Estimated by a model fitted to DFT

Within ML-r²SCAN+rVV10, HfRu(110) on top of Ru₂B₃(10-11) is found to have a work of separation (WoS) of 4.84 J m-2. BaZnF₄(010) on top of WSe₂(0001) was studied in ML-r²SCAN+rVV10, where its work of separation (WoS) equals 0.25 J m-2. Ti₅Se₄(100) on top of ThCu₂P₂(0001) was studied in ML-r²SCAN+rVV10 (remark: this method failed a lab check: work of separation), where its work of separation (WoS) equals 0.67 J m-2. Cu(100) on top of InNbO₄(110) was studied in ML-r²SCAN+rVV10 (remark: this method failed a lab check: work of separation), where its work of separation (WoS) equals 1.41 J m-2. Within ML-r²SCAN+rVV10, TiB₂(0001) on top of La₂GeI₂(0001) (remark: this method failed a lab check: work of separation) is found to have a work of separation (WoS) of 0.92 J m-2. P63/mmc V2GaC(0001) on P63/mmc Co(10-11) was studied in ML-r²SCAN+rVV10, where its work of separation (WoS) equals 5.24 J m-2. P63/mmc AuSn(10-11) on Immm Na2PtO2(011) was studied in ML-r²SCAN+rVV10 (remark: this method failed a lab check: work of separation), where its work of separation (WoS) equals 0.84 J m-2. Within ML-r²SCAN+rVV10, Pm-3m TiRe(110) on P6/mmm LaGa2(0001) is found to have a work of separation (WoS) of 3.7 J m-2. Within ML-r²SCAN+rVV10, Pm-3m MgAu(110) on P63/mmc Zr(10-10) is found to have a work of separation (WoS) of 2.63 J m-2. Within ML-r²SCAN+rVV10, TaSi₂(10-10) on top of Ti₃SiC₂(0001) is found to have a work of separation (WoS) of 4.15 J m-2. Within ML-r²SCAN+rVV10, P63/mmc Ti3Al(10-10) on P-3m1 HfTe2(0001) is found to have a work of separation (WoS) of 1.63 J m-2. Within ML-r²SCAN+rVV10, Zr₃AlN(010) on top of K₂UO₄(001) (remark: this method failed a lab check: work of separation) is found to have a work of separation (WoS) of 1.74 J m-2.